Rough figures, taken from calculations and perturbed at random

[approximate HSE06] diamond cubic Si (Fd-3m), complex of Au at a Si site and Ga in place of one Si atom: complex binding energy, Au_Si(-1) + Ga_Si(-1) → Au_Si–Ga_Si(-2) = 0.43 eV
[approximate HSE06] wurtzite GaN, nearest-neighbour pair of the V_N defect and substitutional P on the N site: energy gain upon P_N(0) + v_N(0) → P_N–v_N(0) = 0.49 eV
[approximate HSE06] m-ZrO2, C_O-Ti_Zr complex: distance of the +4/+2 level below the conduction band = 2.52 eV
[approximate HSE06] low quartz (SiO2), 1NN complex of a single B atom replacing Si with Hf on the Si sublattice (remark: the host may rearrange around B_Si–Hf_Si(+1)): energy of the +1/0 transition above the valence band top = 0.79 eV